Fe₁₀O₁₁F₉ (Pm)
functional: ML-r2SCAN+U and HSE06
static dielectric constant: 16

KScAl₃Cd₁₀Ag₃Te₁₈ (P1̄)
functional: ML-DFT-r2SCAN
static dielectric constant: 11

shandite Co₃InSnS₂
functional: ML-DFT-r2SCAN
static dielectric constant: 54

kesterite-type CZTS
functional: ML-r2SCAN and r2SCAN+rVV10
static dielectric constant: 11

LiBaNiF₆ (P3̄1c)
functional: ML-r2SCAN+U and PBEsol+U
static dielectric constant: 8

Ca₂MgNi₃O₆ (I4₁/amd)
functional: ML-r2SCAN+U and HSE06
static dielectric constant: 14

SmClO5 (C2/c)
functional: ML-DFT-HSE06
static dielectric constant: 8

AsH4NaMnP2O7·3H2O (Cc)
functional: ML-r2SCAN+U and HSE06
static dielectric constant: 5.9

NaNbMoO₆ (P4̄2₁m)
functional: ML-DFT-r2SCAN
static dielectric constant: 71

CuCoVO4 (Pna21)
functional: ML-r2SCAN+U and HSE06
static dielectric constant: 16

Ga₈SbAs₇ (C2)
functional: ML-r2SCANh
static dielectric constant: 13

monoclinic terbium niobate
functional: ML-r2SCAN and HSE06
static dielectric constant: 19

Ba₃B₂S₆ (C2/m)
functional: ML-r2SCAN and r2SCAN+rVV10
static dielectric constant: 10

Ba₃Ca₂IN₃ (C2)
functional: ML-DFT-r2SCAN
static dielectric constant: 30

Cs₂Na₃KTa₂O₈ (R3)
functional: ML-DFT-r2SCAN
static dielectric constant: 7

YLu₃O₆ (P2₁/m)
functional: ML-r2SCANh
static dielectric constant: 17

Ca₂Er₂O₅ (Ima2)
functional: ML-r2SCAN+U and HSE06
static dielectric constant: 14

CaAl₂SiAs₄ (Pc)
functional: ML-r2SCANh
static dielectric constant: 12

AgZn₂GaS₄ (I4̄2m)
functional: ML-r2SCAN and r2SCAN+rVV10
static dielectric constant: 9

SrIr(ScO₃)₂ (R3̄)
functional: ML-r2SCAN+U and HSE06
static dielectric constant: 14

Y₃GaCo₄Te₄O₂₄ (Cc)
functional: ML-r2SCAN+U and HSE06
static dielectric constant: 13

Tb₃Si₂Te₈I (Pbca)
functional: ML-DFT-r2SCAN
static dielectric constant: 15

Y₉Ga₅S₂₁ (R3)
functional: ML-r2SCAN and r2SCAN+rVV10
static dielectric constant: 16

SrCuFeO3 (Cmce)
functional: ML-r2SCAN+U, with HSE06's ε∞
static dielectric constant: 13

Rb₂TiGe₂PdO₈ (Pca2₁)
functional: ML-r2SCANh
static dielectric constant: 8

PbLa₂Te₄ (I4̄2d)
functional: ML-DFT-HSE06
static dielectric constant: 48

SrAgSeF (P4/nmm)
functional: ML-DFT-r2SCAN
static dielectric constant: 15

Zn2MoO5 (P212121)
functional: ML-r2SCAN+U, with HSE06's ε∞
static dielectric constant: 13

K₂La₂ZrO₆ (Cmcm)
functional: ML-r2SCAN+U, with HSE06's ε∞
static dielectric constant: 15

CuFeTeO₆ (P4₂nm)
functional: ML-r2SCAN+U, with HSE06's ε∞
static dielectric constant: 18

PbB₂O₃F₂ (P31m)
functional: ML-r2SCAN and HSE06
static dielectric constant: 12

K₇SrLu₂B₁₅O₃₀ (P1)
functional: ML-r2SCAN+U+rVV10, with HSE06's ε∞
static dielectric constant: 6.0